# Properties predicted by machine learning for materials that may not exist

With ML-HSE06, we obtain for amorphous Si88Al12 oxide (remark: a learned potential made the glass) a predicted energy gap including band tails of 6.2 eV.
Calculations on melt-quenched amorphous Si0.83Y0.12Ta0.05O1.024N0.627 with ML-HSE06 (remark: a learned potential made the glass) yield a predicted energy gap including band tails of 4.0 eV.